Estimates, from a fitted model

Table. ML-estimated average volume per atom [Å^3].
FeBiAsO: 19.22
Si7Rh: 16.12
Rb7V16Ir16Ni4H12O6: 13.96
Sr2FeB2O6: 11.79
Ba2ErFe3O6 (barium erbium iron oxide): 14.39
W2Rb3BrO7 (P63/mmc): 20.7
Na2Al2N3 (sodium aluminum nitride): 11.99
Mn2RbBO3F2: 14.28
Sc2Mn4Ru3: 14.91
Ta3Zn6B2Mo: 13.56
Cs2Ge2Se3: 35.1
Cs10Cd3Cl16 (cesium cadmium chloride): 35.1
BaAl2Se4 (barium aluminum selenide): 28.5
Sb7Ni20 (R-3): 12.97
LuZn2: 19.09
As2H8NaInF6: 11.67
Sr-Bi compound Sr5Bi3: 37.6
ReCs3H6O3F: 16.70
ScGePd2: 15.85
zinc hexafluorotitanate (R-3): 12.80
NdH2SeO5F: 12.02
La4O22S4W5: 15.27
MgRuF6 (magnesium ruthenium fluoride): 12.71
HFeTe2O8: 11.53
Na-Cu compound NaCu2: 16.01
Cs2PtP2 (cesium platinum phosphide) (Cmcm): 31.4
Ni2TiGe (nickel titanium germanide): 12.60
CsInF6 (cesium indium fluoride): 17.77
GaN3S3: 20.0
TlPrS2: 27.5
Mg2Be2K2Ge3O11: 12.91
Nb-Co compound NbCo: 14.12